Estimates for ideal, clean interfaces

Within ML-r2SCAN+rVV10, TiW (100) [Fd$\bar{3}$m] [bcc (100)] on top of TiRe (110) [Pm$\bar{3}$m] is found to have a work of separation of 4.81 J/m².